Surrogate-model predictions

tetragonal WB(001)/cubic Mg$_3$NF$_3$(100) junction; ML-predicted r2SCAN+rVV10 (remark: this method failed a lab check: work of separation); ideal work of separation 1.13 J/m²
tetragonal IrO$_2$(101)/hexagonal ThIr$_5$(10-10) junction; ML-predicted r2SCAN+rVV10; ideal work of separation 4.23 J/m²
hexagonal NbSi$_2$(10-11)/hexagonal CdSe(11-20) junction; ML-predicted r2SCAN+rVV10 (remark: this method failed a lab check: work of separation); ideal work of separation 1.15 J/m²
C2/m TiO(201) on P4/mmm Sr2Nb5O9(001); ML-predicted r2SCAN+rVV10; ideal work of separation 1.89 J/m²
trigonal Ag$_2$F(01-11)/cubic NaBr(100) junction; ML-predicted r2SCAN+rVV10 (remark: this method failed a lab check: work of separation); ideal work of separation 0.49 J/m²
monoclinic Pd$_7$Se$_2$(001)/orthorhombic MoP$_2$(021) junction; ML-predicted r2SCAN+rVV10; ideal work of separation 2.42 J/m²
rhombohedral HgIn(10-14)/cubic PbF$_2$(111) junction; ML-predicted r2SCAN+rVV10 (remark: this method failed a lab check: work of separation); ideal work of separation 0.42 J/m²
hexagonal NbAu$_2$(11-20)/tetragonal Cu$_2$ZnSiTe$_4$(001) junction; ML-predicted r2SCAN+rVV10 (remark: this method failed a lab check: work of separation); ideal work of separation 1.63 J/m²
Pmmn TaNi3(001) on Cc Ga2Se3(010); ML-predicted r2SCAN+rVV10 (remark: this method failed a lab check: work of separation); ideal work of separation 1.86 J/m²
trigonal CaMg$_2$Sb$_2$(0001)/tetragonal TlInSe$_2$(100) junction; ML-predicted r2SCAN+rVV10; ideal work of separation 0.4 J/m²
Pm-3m YPd3(111) on P41212 SiO2(101); ML-predicted r2SCAN+rVV10 (remark: this method failed a lab check: work of separation); ideal work of separation 2.55 J/m²
orthorhombic ZrSi$_2$(010)/cubic Pb(110) junction; ML-predicted r2SCAN+rVV10; ideal work of separation 1.84 J/m²
monoclinic Pt$_3$Si(11-1)/cubic Li(110) junction; ML-predicted r2SCAN+rVV10; ideal work of separation 3.02 J/m²
P42/mnm Ti2N(110) on P4/mmm PdHg(101); ML-predicted r2SCAN+rVV10; ideal work of separation 3.26 J/m²
P4/nmm InBi(001) on P-3m1 PtTe2(0001); ML-predicted r2SCAN+rVV10; ideal work of separation 0.38 J/m²
tetragonal La$_2$BiO$_2$(101)/orthorhombic ZnCl$_2$(110) junction; ML-predicted r2SCAN+rVV10 (remark: this method failed a lab check: work of separation); ideal work of separation 1.06 J/m²
orthorhombic Ni$_3$B(010)/tetragonal Ni$_3$P(101) junction; ML-predicted r2SCAN+rVV10; ideal work of separation 4.44 J/m²
cubic CoSi$_2$(111)/hexagonal LiPd(10-11) junction; ML-predicted r2SCAN+rVV10; ideal work of separation 2.77 J/m²
P63/mmc NiSb(10-10) on Pm-3m SrTiO3(100); ML-predicted r2SCAN+rVV10 (remark: this method failed a lab check: work of separation); ideal work of separation 0.64 J/m²
tetragonal Hf$_3$Ge(100)/orthorhombic IrGe(011) junction; ML-predicted r2SCAN+rVV10; ideal work of separation 4.21 J/m²
tetragonal CuGaTe$_2$(110)/orthorhombic CaTiO$_3$(100) junction; ML-predicted r2SCAN+rVV10; ideal work of separation 0.38 J/m²
Pnma HfSi(210) on R-3m Ca2PI(0001); ML-predicted r2SCAN+rVV10 (remark: this method failed a lab check: work of separation); ideal work of separation 0.27 J/m²
cubic Rh(111)/tetragonal PtS(100) junction; ML-predicted r2SCAN+rVV10 (remark: this method failed a lab check: work of separation); ideal work of separation 2.34 J/m²
P42/mnm GeO2(100) on R-3m Bi2Te3(0001); ML-predicted r2SCAN+rVV10; ideal work of separation 0.21 J/m²